Within ML-DFT-r2SCAN, In<sub>3</sub>Cu<sub>2</sub>Au<sub>35</sub> in P3m1, #156 is found to have a shear modulus of 18.1 GPa. Sc<sub>5</sub>Zr<sub>4</sub>As<sub>10</sub> in P-1, #2 was studied in ML-DFT-r2SCAN, where its shear modulus equals 60 GPa.